In place of calculations or measurements, all entries below give a machine-learned model's estimate of what the named method would yield. Some random noise has been added.

Our ML-estimated r2SCAN estimate of the interfacial segregation energy for an interface between WP2 and Si(111) containing one B atom in an interstitial position (remark: an idealized interface) is about -3.62 eV.
ML-estimated r2SCAN predicts the bulk-to-interface segregation energy for substitutional Te at the interface of Si(100) with an overlayer of LaPd3 (remark: an idealized interface) to be -2.2 eV.
With ML-estimated r2SCAN, the dopant segregation energy (positive if the dopant prefers the semiconductor interior to every interface site) for one Be atom in place of a host Si atom at an interface site in the Ni2Si (Co2Si type)/SiGe(110) stack (remark: an idealized interface) is -1.5 eV.
For a system consisting of Nb3Ge on Si(111) with Fe at an interstitial site at the interface (remark: an idealized interface), the ML-estimated r2SCAN segregation energy is -2.6 eV.
Modelling the O_i defect at the interface of Ir2Si (Co2Si type) on SiGe(110) (remark: an idealized interface) with ML-estimated r2SCAN, one finds that the segregation energy (dopant energy at the best interface site minus that inside the semiconductor) is -0.82 eV.
ML-estimated r2SCAN predicts the segregation energy (energy change on moving the dopant from inside the semiconductor to its most stable interface site) for one Pd atom in an interstitial position at the Si(100) face beneath a layer of WNi4 (remark: an idealized interface) to be -1.5 eV.
ML-estimated r2SCAN | the Sb-on-Si substitution at the Si(110) face beneath a layer of WN (remark: an idealized interface) | best-site segregation energy (interface minus semiconductor interior) | -1.0 eV
Checked the ML-estimated r2SCAN dopant segregation energy (positive if the dopant prefers the semiconductor interior to every interface site) for NiGe on SiGe(100) with substitutional Zn on the Si site at the interface (remark: an idealized interface) and got -1.1 eV.
Our ML-estimated r2SCAN estimate of the bulk-to-interface segregation energy for Zn on a host lattice site at the interface between GdSi and Ge(110) (remark: an idealized interface) is -0.8 eV.
For reference, the ML-estimated r2SCAN segregation energy (dopant energy at the best interface site minus that inside the semiconductor) for LaPt2 (relaxed from COD 1523578) on Ge(111) with a single Ga atom replacing Ge at the interface (remark: an idealized interface) is about -0.7 eV.
For the dopant segregation energy (best interface site relative to the semiconductor interior, negative if the interface is preferred) of Be at a site normally held by Si at the Si(100) face beneath a layer of Y2Au (relaxed from COD 2018284) (remark: an idealized interface), ML-estimated r2SCAN yields -2.2 eV.
